Rough figures, taken from calculations and perturbed at random

Compound	Space group	Case	Method	Remark	Result
hexagonal La2O3	-	N on O's site next to Si on La's site	approximate HSE06	-	+3/+2 charge-state transition energy above the VBM 1.66 eV
HfO2	P21/c	B interstitial carrying total charge +3, monoclinic	approximate r2SCAN	-	rate-limiting migration barrier (along [0 0 1]) 1.27 eV
w-AlN	-	Be on Al's site next to interstitial H	approximate HSE06	-	fixed-charge binding energy for Be_Al(-1) + H_i(+1) → Be_Al–H_i(0) 1.83 eV
HfZrO4	Pc	one La atom in place of a host Hf atom next to Ti occupying one Hf site, an ordered alloy	approximate HSE06	-	energy of the 0/-1 transition above the valence band top 1 eV
germanium	-	C on the Ge site paired with a Ga atom occupying a Ge site	approximate HSE06	-	Fermi-level-dependent binding energy at the valence band's top 0.3 eV
cubic BN	-	O on the N site beside O on the N site	approximate HSE06	-	binding energy (positive if they attract) (O_N(-1) + O_N(+1) → O_N–O_N(0)) 2.01 eV
rutile TiO2	-	Mg substituting for Ti and the F-on-O substitution on neighbouring sites	approximate HSE06	sensitive to the host's soft mode	binding energy (positive if they attract) (F_O(+1) + Mg_Ti(-2) → F_O–Mg_Ti(-1)) 0.12 eV
α-quartz SiO2	-	Al_Si substitution next to C on the O site	approximate HSE06	Al_Si–C_O(0) has rearranged away from the named sites	E_B (neutral) 1.82 eV
4H-SiC	P6_3mc, hexagonal	arsenic on the silicon site next to vanadium on the silicon site	approximate HSE	-	binding energy Eb (Fermi energy at the conduction band edge, positive = bound) 0.41 eV
wurtzite GaN	-	Ga vacancy beside Sc in place of one Ga atom	approximate HSE06	Sc_Ga–v_Ga can rearrange into a lower defect	charge-conserving binding energy for Sc_Ga(0) + v_Ga(-1) → Sc_Ga–v_Ga(-1) 0.47 eV
CaF2	Fm-3m	chlorine migration by the interstitial mechanism, fluorite-type, charge -1	approximate HSE06	In r2SCAN a form with the displaced host atom further from the guest, or the host further rearranged, lies up to 0.5 eV below the lowest compact form; The lowest form's or the saddle's largest moves, in the smaller cell and then in HSE06, add up to over 0.8 Å, so HSE06's value is less sure	kinetic barrier to long-range diffusion (in all three dimensions) 0.69 eV
monoclinic ZrO2	-	1NN complex of Nb occupying one Zr site with substitutional Cl on the O site	approximate HSE06	-	equilibrium binding energy at mid-gap -0.14 eV
α-Al2O3	-	Zn occupying one Al site adjacent to the Zn-on-Al substitution	approximate HSE06	-	transition level below conduction band (-1/-2) 7.15 eV
rock-salt MgO	-	+1 state of Cu in interstitial configuration	approximate r2SCAN	-	hopping barrier for long-range diffusion (in all three dimensions) 0.08 eV
rhombohedral LaAlO3	R-3c	magnesium at an aluminum site	approximate HSE06	-	ε(0/-1) above the valence band maximum 0.24 eV
zinc-blende ZnSe	F-43m	indium atom occupying a zinc site next to a hydrogen interstitial	approximate HSE06	-	association energy for In_Zn(+1) + H_i(-1) → In_Zn–H_i(0) 0.49 eV
zinc-blende GaAs	F-43m	C-on-As substitution with the V_Ga defect as its nearest neighbour	approximate HSE06	C_As–v_Ga can rearrange into a lower defect; v_Ga can rearrange into a lower defect	binding energy (positive if they attract) (C_As(-1) + v_Ga(-1) → C_As–v_Ga(-2)) -0.37 eV
cubic Y2O3	Ia-3	empty O lattice site next to the V_O defect	approximate HSE06	-	pair binding energy at total charge +4 -1.02 eV
β-Ga2O3	-	complex of the O vacancy and a vacant O site	approximate HSE06	-	binding energy of the +2 complex 0.55 eV
Rh	Fm-3m	ruthenium migration by the vacancy mechanism, fcc, on Rh's site, paired with a vacancy of Rh	approximate r2SCAN	-	diffusion barrier (in all three dimensions) 2.43 eV
bulk 2H-WSe2	-	complex of N on the Se site and substitutional N on the Se sublattice	approximate HSE06	-	binding energy with pair and constituents neutral 0.66 eV
InP	F-43m	tantalum migration by the interstitial mechanism, zinc-blende, charge +4, unpaired electrons: 1	approximate r2SCAN	-	long-range migration barrier (in all three dimensions) 1.32 eV
Cu2O	Pn-3m	nearest-neighbor pair of Na at a Cu site and N on the O site	approximate HSE06	-	charge-conserving binding energy for N_O(-1) + Na_Cu(0) → N_O–Na_Cu(-1) -1.16 eV
Si2N2O	-	Mo in interstitial configuration [+2], orthorhombic, unpaired electrons: 4	approximate r2SCAN	-	migration enthalpy (along [0 0 1]) 0.18 eV
alpha-quartz GeO2	-	N on O's site	approximate HSE06	-	transition level for 0/-1 relative to the VBM 3.01 eV
wurtzite BeO	-	B on Be's site next to a vacancy of O	approximate HSE06	B_Be–v_O(-3) can rearrange into a lower defect; B_Be–v_O can rearrange into a lower defect	-1/-3 level relative to the VBM 8.25 eV
rutile SnO2	P42/mnm	nearest-neighbour configuration of the Ga-on-Sn substitution and the Ga_Sn substitutional defect	approximate HSE06	-	position of the 0/-1 level above the VBM 0.65 eV
zinc-blende CdTe	-	Br on Te's site next to a vacancy of Cd	approximate HSE06	-	binding energy at E_F = mid-gap 0.91 eV
diamond (C)	-	S_C substitutional defect immediately neighbouring a single Al atom replacing C	approximate HSE06	-	E_B (neutral) 3.73 eV
InGaZnO4	P2/m	Al_Zn-Sn_In complex, an ordered alloy	approximate HSE06	-	binding energy associated with Al_Zn(+1) + Sn_In(+1) → Al_Zn–Sn_In(+2) 0.09 eV
diamond cubic Si	-	Ge on the Si sublattice adjacent to the H interstitial	approximate HSE06	-	neutral binding energy 0.61 eV
HfSiO4	I41/amd	tungsten migration by the interstitial mechanism, zircon-type, charge +2, unpaired electrons: 2	approximate HSE06	-	long-range migration barrier (along [0 0 1]) 1.3 eV